Estimates from a network trained on simulations (not first-principles results).

Within ML-r2SCAN with HSE06 band edges, interstitial Mg in MgS (R3m) (remark: further charges may be stable) is found to have a donor level (0/1+) above E_v of 4.01 eV.
Within ML-r2SCAN+rVV10 with HSE06 band edges, Bi on Li's site in Li2LaBiS4 (P63cm) (remark: further charges may be stable) is found to have a donor level (0/1+) above E_v of 2.07 eV.
O vacancy in Cs10O3Br4 (I4/mmm) was studied in ML-hybrid DFT (HSE06) (remark: further charges may be stable), where its donor level (0/1+) above E_v equals 1.91 eV.
Within ML-hybrid DFT (HSE06), interstitial S (S_i) in tin sulfide Sn3S5 (C2/m, No. 12) (remark: further charges may be stable) is found to have a donor level (0/1+) above E_v of 0.42 eV.
Al on Ca's site in Mg2CaPoS2 (Cmc21) was studied in ML-hybrid DFT (HSE06) (remark: further charges may be stable), where its donor level (0/1+) above E_v equals 2.05 eV.
Within ML-hybrid DFT (HSE06), interstitial S in Ca2Hf3S8 (Pbam) (remark: further charges may be stable) is found to have a donor level (0/1+) above E_v of 0.44 eV.
A Si-on-B substitution (Si_B) in takedaite (tricalcium borate) was studied in ML-DD-RSH-CAM (remark: further charges may be stable), where its donor level (0/1+) above E_v equals 4.93 eV.
Within ML-DD-RSH-CAM, an Al-on-Mg substitution (Al_Mg) in Cu2MgSiSe3S (Cm, No. 8) (remark: further charges may be stable) is found to have a donor level (0/1+) above E_v of 2.45 eV.
Within ML-hybrid DFT (HSE06), a Ca-on-K substitution (Ca_K) in KSn2(AsO4)3 (R-3c, No. 167) (remark: further charges may be stable) is found to have a donor level (0/1+) above E_v of 4.07 eV.
Interstitial H in Ag2In2Po3Te (C2) was studied in ML-r2SCAN+rVV10 with HSE06 band edges (remark: further charges may be stable), where its donor level (0/1+) above E_v equals 0.27 eV.
Within ML-r2SCAN with HSE06 band edges, a C-on-O substitution (C_O) in Zr3SiO8 (I-42m, No. 121) (remark: further charges may be stable) is found to have a donor level (0/1+) above E_v of 2.93 eV.
Within ML-DD-RSH-CAM, a Cr-on-As substitution (Cr_As) in Sr3Si2As4 (C2/c, No. 15) (remark: further charges may be stable) is found to have a donor level (0/1+) above E_v of 0.33 eV.
Within ML-r2SCAN+rVV10 with HSE06 band edges, a Nb-on-Hf substitution (Nb_Hf) in hafnium(IV) selenide (P-3m1, No. 164) (remark: further charges may be stable) is found to have a donor level (0/1+) above E_v of 0.48 eV.
Within ML-r2SCAN+rVV10 with HSE06 band edges, a Sn-on-In substitution (Sn_In) in indium gallium arsenide In3GaAs4 (P-43m, No. 215) (remark: further charges may be stable) is found to have a donor level (0/1+) above E_v of 0.57 eV.
Within ML-r2SCAN+rVV10 with HSE06 band edges, a Se monovacancy (v_Se) in cesium cadmium vanadium selenide Cs3CdVSe5 (C2/m, No. 12) (remark: further charges may be stable) is found to have a donor level (0/1+) above E_v of 1.15 eV.
O vacancy in C9H7NO4Ni (C2/c) was studied in ML-r2SCAN+rVV10 with HSE06 band edges (remark: further charges may be stable), where its donor level (0/1+) above E_v equals 1.54 eV.
A Nb-on-Zr substitution (Nb_Zr) in zirconium(IV) fluoride (P2_1/c, No. 14) was studied in ML-r2SCAN with HSE06 band edges (remark: further charges may be stable), where its donor level (0/1+) above E_v equals 5.13 eV.
Within ML-r2SCAN with HSE06 band edges, a F-on-O substitution (F_O) in silver gold oxide AgAuO2 (P2_1/c, No. 14) (remark: further charges may be stable) is found to have a donor level (0/1+) above E_v of 1.20 eV.
Within ML-r2SCAN+rVV10 with HSE06 band edges, Mn on Si's site in SiSeS (P21/c) (remark: further charges may be stable) is found to have a donor level (0/1+) above E_v of 0.42 eV.
H at an interstitial site (H_i) in hafnium molybdate (C2/c, No. 15) was studied in ML-DD-RSH-CAM (remark: further charges may be stable), where its donor level (0/1+) above E_v equals 3.69 eV.
Within ML-r2SCAN with HSE06 band edges, Ge on As's site in CaGa2As2 (R-3m) (remark: further charges may be stable) is found to have a donor level (0/1+) above E_v of 0.01 eV.
H at an interstitial site (H_i) in barium neptunium oxide BaNpO3 (Pm-3m, No. 221) was studied in ML-r2SCAN with HSE06 band edges (remark: further charges may be stable), where its donor level (0/1+) above E_v equals 2.25 eV.
Within ML-hybrid DFT (HSE06), antisite Cd on the Li sublattice (Cd_Li) in lithium cadmium tin selenide Li2CdSnSe4 (I-42m, No. 121) (remark: further charges may be stable) is found to have a donor level (0/1+) above E_v of 2.18 eV.
An O monovacancy (V_O) in Ti15SiGe7O46 (Pn-3, No. 201) was studied in ML-hybrid DFT (HSE06) (remark: further charges may be stable), where its donor level (0/1+) above E_v equals 3.56 eV.
Within ML-r2SCAN+rVV10 with HSE06 band edges, a Tb-on-Mg substitution (Tb_Mg) in Mg4Te3S (Pmn2_1, No. 31) (remark: further charges may be stable; 4f levels left out) is found to have a donor level (0/1+) above E_v of 2.75 eV.
Within ML-r2SCAN with HSE06 band edges, interstitial Br (Br_i) in C9H7BrN2O4 (P2_1, No. 4) (remark: further charges may be stable) is found to have a donor level (0/1+) above E_v of 1.20 eV.
Within ML-hybrid DFT (HSE06), antisite La on the F sublattice (La_F) in lanthanum titanium fluoride LaTiF7 (P2_1, No. 4) (remark: further charges may be stable) is found to have a donor level (0/1+) above E_v of 5.75 eV.
Within ML-r2SCAN with HSE06 band edges, a F-on-O substitution (F_O) in βII-trilithium vanadate (remark: further charges may be stable) is found to have a donor level (0/1+) above E_v of 3.52 eV.
Within ML-hybrid DFT (HSE06), a Sn-on-In substitution (Sn_In) in In2AsP (P-4m2, No. 115) (remark: further charges may be stable) is found to have a donor level (0/1+) above E_v of 0.88 eV.
Within ML-DD-RSH-CAM, a Sb-on-Ge substitution (Sb_Ge) in barium germanide Ba2Ge (Pnma, No. 62) (remark: further charges may be stable) is found to have a donor level (0/1+) above E_v of 0.28 eV.
A Br-on-Te substitution (Br_Te) in Mg4TeSeS2 (I-42m, No. 121) was studied in ML-hybrid DFT (HSE06) (remark: further charges may be stable), where its donor level (0/1+) above E_v equals 3.30 eV.
Within ML-hybrid DFT (HSE06), interstitial Co (Co_i) in cobalt iron sulfide CoFe2S3 (Pmmn, No. 59) (remark: further charges may be stable) is found to have a donor level (0/1+) above E_v of 1.23 eV.